Machine-learning estimates, not calculations

| Formula | Theory | Remark | Work of separation (WoS) [J/m²] |
|---|---|---|---|
| Ta(100) [Im3̄m] on La₁₀Si₈O₃(101̄0) [P6/mmm] | ML-r²SCAN+rVV10 | - | 2.88 |
| ZrRh₃(100) [Pm3̄m] on Al₅C₃N(0001) [P6₃/mmc] | ML-r²SCAN+rVV10 | this method failed a lab check: work of separation | 3 |
| Pm-3m LuPd(110) on P63/mmc AgAlO2(10-10) | ML-r²SCAN+rVV10 | this method failed a lab check: work of separation | 2.02 |
| P21/m NbSe3(001) on Pnma GeS(001) | ML-r²SCAN+rVV10 | this method failed a lab check: work of separation | 0.52 |
| MoO₂(010) [P2₁/c] on Ti₂O(101̄0) [P3̄m1] | ML-r²SCAN+rVV10 | - | 4.65 |
| Ta₂Si(112) [I4/mcm] on Ru(101̄1) [P6₃/mmc] | ML-r²SCAN+rVV10 | - | 5.37 |
| Ba₃V₂O₈(0001) [R3̄m] on Mg₃Nb₆O₁₁(0001) [P3̄m1] | ML-r²SCAN+rVV10 | - | 1.9 |
| Pm-3n Mo3Si(110) on I-42d ZnSnP2(110) | ML-r²SCAN+rVV10 | this method failed a lab check: work of separation | 3.13 |
| Pb(100) [Fm3̄m] on Pd₃S(001) [Cmcm] | ML-r²SCAN+rVV10 | - | 2.3 |
| LaSb(100) [Fm3̄m] on TaC(100) [Fm3̄m] | ML-r²SCAN+rVV10 | - | 1.05 |
| ZrTe₃(001) [P2₁/m] on Ti₂C(100) [Fd3̄m] | ML-r²SCAN+rVV10 | - | 2.05 |
| BaNbO₃(111) [Pm3̄m] on LuIr₂(111) [Fd3̄m] | ML-r²SCAN+rVV10 | - | 3.09 |